Estimates from a network trained on simulations for materials that may not exist (not simulated directly):

film of Heusler Co₂FeSi(110) on cubic Cu₃NbSe₄(100) / ML-r²SCAN+rVV10 with HSE06 band edges (remark: this method failed a lab check) / barrier height Φ_Bn: 0.96 eV
film of orthorhombic YGe(010) on stannite Cu₂CdGeTe₄(001) / ML-r²SCAN+rVV10 with HSE06 band edges (remark: this method failed a lab check) / barrier height Φ_Bn: 0.23 eV
Pm-3m NiAl(110) on Pnma SrHfO3(101) / ML-r²SCAN+rVV10 with HSE06 band edges (remark: this method failed a lab check) / barrier height Φ_Bn: 2.21 eV
film of AlB2-type ThNi₂(101̄0) on tetragonal CaMoO₄(001) / ML-r²SCAN+rVV10 with HSE06 band edges (remark: this method failed a lab check) / barrier height Φ_Bn: 0.44 eV
film of fcc Au(111) on hexagonal NaO(101̄0) / ML-r²SCAN+rVV10 with HSE06 band edges (remark: this method failed a lab check) / barrier height Φ_Bn: 2.32 eV
film of tetragonal NbP(001) on hexagonal AlN(101̄0) / ML-r²SCAN+rVV10 with HSE06 band edges (remark: this method failed a lab check) / barrier height Φ_Bn: 2.61 eV
film of delafossite PtCoO₂(011̄2) on cubic CaS(100), coincidence cell 2 / ML-r²SCAN+rVV10 with HSE06 band edges (remark: this method failed a lab check) / barrier height Φ_Bn: 1.92 eV
film of cubic LaRh₂(111) on β-Ag₂MoO₄(111) / ML-r²SCAN+rVV10 with HSE06 band edges (remark: this method failed a lab check) / barrier height Φ_Bn: 1.08 eV